Output of a DFT surrogate for real and hypothetical materials (not simulated directly).

rhombohedral FeNO12Si3Ti3 (space group R3) by ML-r2SCAN (remark: without LO-TO splitting) → maximum zone-center phonon frequency (no LO-TO splitting) 1054 1/cm
tetragonal GeHfO4 (space group I-4) by ML-r2SCAN, quasi-harmonic to first order → direction-averaged linear expansion coefficient αL(300 K) computed with the r2SCAN functional 3.6 10⁻⁶/K
LiTlThS3 (space group Cmcm) by ML-r2SCAN+rVV10 → CBM effective mass 1.13 m0
Rh(001) on Y2SiO5(−111) (X2 oxyorthosilicate structure) by ML-r2SCAN+rVV10 with HSE06 band edges → n-type Schottky barrier height 3.35 eV
cubic CoPtRh15 (space group Fm-3m) by ML-r2SCAN → estimated energy band gap 0.00 eV
ErSi on InAlAs2(001) by ML-r2SCAN → interface energy per unit area -0.24 J/m²
orthorhombic CuI6Li2Y (space group Pmn21) by ML-r2SCAN+rVV10 → CBM effective mass 1.54 m0
Cr3Ca on amorphous HfO2 by ML-r2SCAN (remark: a learned potential made the glass; this method failed a lab check) → effective workfunction Φ_eff 3.28 eV
orthorhombic Cr2CuFeO5 (space group Cmc21) by ML-r2SCAN+U+rVV10 → G 65 GPa
film of Pd2Si on F-terminated diamond(001) by ML-r2SCAN with HSE06 band edges (remark: this method failed a lab check) → n-type Schottky barrier height 1.49 eV
Ba0.5Ca0.5Hf0.25Sn0.75O3/LaGa0.5Al0.5O3 heterojunction on a (001) YInO3 substrate by an ML model of a dielectric-dependent hybrid+SOC (remark: this method failed a lab check) → valence band step from LaAl0.5Ga0.5O3 to Ba0.5Ca0.5Hf0.25Sn0.75O3 -0.77 eV
cubic Gd2Ge2O7(110) (space group Fd-3m) by ML-r2SCAN → E_surf 1.50 J/m²
monoclinic N7PRe32Tc8(101) (space group C2/m) by ML-r2SCAN → WF 4.87 eV
HfTi (space group Pmma) by ML-r2SCAN → bulk modulus K 110 GPa
monoclinic AgAuBi (space group P21/c) by ML-r2SCAN → formation energy 0.05 eV atom⁻¹
NaIn6Ga3Au2O15 (space group P-1) by ML-HSE06 → estimated energy band gap 1.72 eV
monoclinic antimony telluride (Sb2Te3) (space group C2/m), Ge at the Te position (GeTe), in the growth regime where the defect forms most readily by ML-r2SCAN+rVV10 with HSE06 band edges (remark: further charges may be stable) → defect formation energy at mid-gap 1.03 eV
LiGaW2O8 (space group P2/c), N on O's site by ML-HSE06 (remark: further charges may be stable) → donor level (+1/0) above Ev 1.77 eV
film of a-Hf0.8Y0.2O1.9 on single-layer MoSe2 by ML-r2SCAN with hybrid band edges (remark: a learned potential made the glass; this method failed a lab check) → conduction-edge offset (barrier for electrons) 2.18 eV
orthorhombic CdHO4Rb2Sb(010) (space group Pca21), from the bulk band edges by ML-r2SCAN+rVV10 → E_vac − E_VBM 4.30 eV
triclinic P(C4O4)(OH)·3H2O (space group P-1) by ML-r2SCAN+U+rVV10 → hole effective mass mp* 7.7 m0
CuZn(110) on LaAlO3(10−14) (rhombohedral perovskite structure) by ML-r2SCAN+rVV10 with HSE06 band edges → n-type Schottky barrier height 1.58 eV
tetragonal C31Hf6Zr26 (space group I4mm) by ML-r2SCAN → estimated energy band gap 0.00 eV
hexagonal iron diboride (FeB2) (space group P6/mmm), B vacancy (V(B)) diffusion, path: the easiest by ML-r2SCAN on a learned potential's paths → migration barrier Em 0.86 eV